Rough figures, taken from calculations and perturbed at random

rock-salt MgO, substitutional Al on the Mg sublattice next to the O vacancy | approximate HSE06 | E(+2/+1) − E_VBM: 3.25 eV
monoclinic HfO2, substitutional magnesium on the hafnium sublattice | approximate HSE06 (remark: the host may rearrange around Mg_Hf(+1)) | transition level above valence band (+1/0): 0.87 eV
theta-Al2O3, first-neighbour pair formed by substitutional F on the O site and N substituting for O | approximate HSE06 | thermodynamic +2/+1 level above the valence band: 0.4 eV
beta-Si3N4 (P63/m), complex of a Ge atom occupying a Si site and Mg in place of one Si atom | approximate HSE06 | ε(0/-1) referenced to the valence band edge: 0.92 eV